Output of a DFT surrogate for known or invented materials.

ML-r2SCAN+rVV10 gives the (0001) surface of Al2Se3 [P-3m1] a valence band maximum below the vacuum level of 6.33 eV. ML-DFT-r2SCAN gives the (110) face of manganese tantalate [No. 136] a valence band maximum below the vacuum level of 5.98 eV. ML-r2SCAN+rVV10 gives the (010) face of Na5Mg5Sb2P3S20 [No. 29] a valence band maximum below the vacuum level of 5.60 eV. ML-r2SCAN+rVV10 gives the (001) surface of C10H24AlNO [P-1] a valence band maximum below the vacuum level of 4.23 eV.